The numbers that follow are not calculations or measurements: all are machine-learned estimates of what the specified method would give. Some random noise has been added.

The ML-predicted r2SCAN prediction for the solute segregation energy (energy with the dopant at its preferred interface site less that with it in the semiconductor) of the Gd (hcp)/SiGe(001) interface with a single Mg atom replacing Si (remark: an idealized interface) is -1.94 eV.
The entry for the first-neighbour pair formed by the Pt-on-Si substitution and Cu on the Ge sublattice in SiGe, ordered as zinc blende (the real alloy is random) records the ML-predicted HSE06 binding energy (cost of moving the two defects far apart, all species neutral) as 0.4 eV.
For the bulk-to-interface transfer energy (dopant energy at the best interface site minus that in the semiconductor) for substitutional N on the Si site at the interface of Ti3Pt5 on Si(111) (remark: an idealized interface), the ML-predicted r2SCAN value is -1.41 eV.
Entry for B-ended CuAl2-type Ta2B(001) coated with Cd(0001), with an amount of O equivalent to 0.54 ML at the boundary (remark: not checked against measurements): ML-predicted r2SCAN relaxed work of separation = 0.57 J/m².
The short answer is that the ML-predicted HSE06 binding energy for the nearest-neighbour configuration of Co at an interstitial site and one Ni atom in place of a host Ge atom in rutile GeO2 (remark: all defects neutral) is 3.9 eV.
Method: ML-predicted r2SCAN+rVV10; property: relaxed separation work; structure: the Tl(0001)-on-B-ended CuAl2-type W2B(001) interface carrying C impurities at 2.4e14 cm⁻² (remark: this method has passed no lab check, and failed one on pairs that react); value: 1.3 J/m².
The dopant segregation energy (positive if the dopant prefers the semiconductor interior to every interface site) that ML-predicted r2SCAN assigns to the Rh2Si/Si(111) interface with one Mn atom in an interstitial position (remark: an idealized interface) is -2.3 eV.
[ML-predicted HSE06] The pair binding energy for germanium containing Ca at a site normally held by Ge and substitutional Co on the Ge site as nearest neighbours (remark: all defects neutral) is 1.2 eV.
